A fitted model's guesses:

monoclinic ordered Hf0.75Zr0.25Sn (space group Pm, #6) / ML-r2SCAN / density of electronic states at εF 0.28 per eV per atom
Nb2CoRh5 (space group Amm2) / ML-r2SCAN / density of electronic states at εF 0.54 per eV per atom
rhombohedral AlSZr2 (space group R3m, #160) / ML-r²SCAN+rVV10 / density of electronic states at εF 0.49 per eV per atom
Zr2PtSn2 (space group P63/mmc) / ML-r2SCAN / density of electronic states at εF 0.47 per eV per atom
tetragonal NbRu5Sc4 (space group P4/mmm, #123) / ML-r2SCAN / density of electronic states at εF 0.47 per eV per atom
hexagonal CuLaZr (space group P-6m2, #187) / ML-r2SCAN / density of electronic states at εF 0.9 per eV per atom
Ba5LaPt4 (space group C2/m) / ML-r2SCAN / density of electronic states at εF 0.50 per eV per atom
orthorhombic AgAs5La6Y (space group Cccm, #66) / ML-r²SCAN+rVV10 / density of electronic states at εF 0.55 per eV per atom
orthorhombic Cr3Fe2Sn2 (space group Cmcm, #63) / ML-r2SCAN / density of electronic states at εF 0.53 per eV per atom
Y8ScAl2BiSe4 (space group Imm2) / ML-r2SCAN / density of electronic states at εF 0.43 per eV per atom
trigonal Co3GaRh2 (space group P-3m1, #164) / ML-r2SCAN / density of electronic states at εF 0.8 per eV per atom
Mn2Sn3Te (space group Pm) / ML-r2SCAN / density of electronic states at εF 0.45 per eV per atom
hexagonal AlAuCr4N2 (space group P-6m2, #187) / ML-r2SCAN / density of electronic states at εF 0.35 per eV per atom
PuUNiAg3S6 (space group P-4m2) / ML-r2SCAN / density of electronic states at εF 0.28 per eV per atom
orthorhombic AlV6Zn5 (space group Immm, #71) / ML-r2SCAN / density of electronic states at εF 0.36 per eV per atom
tetragonal Au4Ga (space group I4/mmm, #139) / ML-r2SCAN / density of electronic states at εF 0.27 per eV per atom
monoclinic Ag6Zr5 (space group Cm, #8) / ML-r2SCAN / density of electronic states at εF 0.66 per eV per atom
rhombohedral Sn2V3Zn3 (space group R32, #155) / ML-r2SCAN / density of electronic states at εF 0.30 per eV per atom
orthorhombic Ge2Mn2Zr7 (space group Imm2, #44) / ML-r2SCAN / density of electronic states at εF 0.7 per eV per atom
Sn15Te6Se4S5 (space group P3m1) / ML-r²SCAN+rVV10 / density of electronic states at εF 0.040 per eV per atom
tetragonal BaCu2GeTe4 (space group P42nm, #102) / ML-r²SCAN+rVV10 / density of electronic states at εF 0.044 per eV per atom
tetragonal LaScTe4Y2 (space group I4/mmm, #139) / ML-r2SCAN / density of electronic states at εF 0.65 per eV per atom
YGa2Al2 (space group I4/mmm) / ML-r2SCAN / density of electronic states at εF 0.44 per eV per atom
NbV2Co9Ge6 (space group I4/mmm) / ML-r2SCAN / density of electronic states at εF 0.33 per eV per atom
hexagonal CoIn2Zr6 (space group P-62m, #189) / ML-r2SCAN / density of electronic states at εF 1.1 per eV per atom
ZrCu3Al2 (space group P6/mmm) / ML-r2SCAN / density of electronic states at εF 0.45 per eV per atom
orthorhombic P3Sc5 (space group Pnma, #62) / ML-r2SCAN / density of electronic states at εF 0.62 per eV per atom
tetragonal AlFe5Si2Ti2 (space group I4/mmm, #139) / ML-r2SCAN / density of electronic states at εF 0.26 per eV per atom
Ti3Ru7 (space group P-3) / ML-r2SCAN / density of electronic states at εF 0.9 per eV per atom
Ho6Ti2Zn23AsPd2 (space group P4/mbm) / ML-r2SCAN / density of electronic states at εF 0.35 per eV per atom
tetragonal MgNb5Ta4 (space group P4/mmm, #123) / ML-r2SCAN / density of electronic states at εF 1.2 per eV per atom
tetragonal Al8Ga3Li6Pd3Sc4 (space group P4mm, #99) / ML-r2SCAN / density of electronic states at εF 0.28 per eV per atom